# Learned estimates of DFT results for possibly hypothetical materials (not calculations)

ML-DFT (r2SCAN) run on PdW (Imma) finished: bulk modulus = 269 GPa
ML-DFT (PBEsol) run on Mg8CdIr7F48 (R-3) finished: bulk modulus = 30.0 GPa